Values estimated by a neural network for known or invented materials (not first-principles results)

Crystal  Space group  Theory  Formation enthalpy [eV/atom]
NaS₃  P3̄m1  ML-r2SCAN  -0.5
Mo₅Sb₁₁O₃₂  Cmmm  ML-r2SCAN  -1.6